Properties predicted by machine learning for real and hypothetical materials.

At the ML-DFT (r2SCAN) level, the (130) surface of HfY4N5 (space group I4/m) shows a surface formation energy of 1.24 J m⁻². At the ML-DFT (r2SCAN) level, the (112) surface of CdTaCo4Al2 (space group P4/mmm) shows a surface formation energy of 2.15 J m⁻². At the ML-r²SCAN+rVV10 level, the (100) surface of ZnIr4As12 (space group Im-3) shows a surface formation energy of 1.08 J m⁻². At the ML-DFT (r2SCAN) level, the (100) surface of CuZnGaS3 (space group P21) shows a surface formation energy of 0.52 J m⁻². At the ML-DFT (r2SCAN) level, the (110) surface of Mg2ReIr4B2In (space group P4/mbm) shows a surface formation energy of 1.92 J m⁻². According to ML-DFT (r2SCAN), the (1-11) surface of Mg8Hg3MnSe12 (space group P1) has a surface formation energy of 0.45 J m⁻². According to ML-DFT (r2SCAN), the (001) surface of TaNb10 (space group C2/m) has a surface formation energy of 2.40 J m⁻². At the ML-DFT (r2SCAN) level, the (110) surface of I5Sn2B (space group I4/mcm) shows a surface formation energy of 0.06 J m⁻². According to ML-DFT (r2SCAN), the (101) surface of CsLaPd4Si4 (space group P4/mmm) has a surface formation energy of 0.83 J m⁻². At the ML-DFT (r2SCAN) level, the (112) surface of ScFe6Ir6 (space group P-4) shows a surface formation energy of 2.36 J m⁻². According to ML-DFT (r2SCAN), the (110) surface of HfTi3VAu6Se9 (space group Pmm2) has a surface formation energy of 0.39 J m⁻². At the ML-DFT (r2SCAN) level, the (112) surface of Mg6Sc9N16 (space group I-42m) shows a surface formation energy of 1.34 J m⁻².